crystal; space group; theory; Fermi-surface rms average of v_F [×10⁵ m/s]
MgNb₅Pt₆; No. 115; ML-r2SCAN meta-GGA; 5.14
MgPt₃Rh₂; No. 229; ML-r2SCAN meta-GGA; 4.51
BaSr3Zn; Pm-3m; ML-r2SCAN meta-GGA; 3.05
Pd₃SnSr₄; No. 25; ML-r2SCAN meta-GGA; 4.03
Ca₉Ga₁₂IrNi₃Rh₈Zn₃; No. 166; ML-r2SCAN meta-GGA; 4.07
La5IrO4; I4/m; ML-r2SCAN+rVV10; 3.42
Rh₃Sr₂Zn; No. 166; ML-r2SCAN meta-GGA; 3.76
Cu₃Sr₂Zn₂; No. 12; ML-r2SCAN meta-GGA; 5.93
Mg4AgIn3; P4/mmm; ML-r2SCAN meta-GGA; 12.5
BiLa₅Pb₃; No. 193; ML-r2SCAN meta-GGA; 2.28
Sr17Sn2Bi3As10; I-4; ML-r2SCAN+rVV10; 1.79
Mg2GaSe; R-3m; ML-r2SCAN meta-GGA; 7.52
Hf₃InMn₂; No. 65; ML-r2SCAN meta-GGA; 3.53
AgFeMg₄Sc₂; No. 38; ML-r2SCAN meta-GGA; 3.07
Al₅Zn; No. 51; ML-r2SCAN meta-GGA; 13.4
Al₅Ge₁₂InNb₃Sc₂₁; No. 123; ML-r2SCAN meta-GGA; 2.41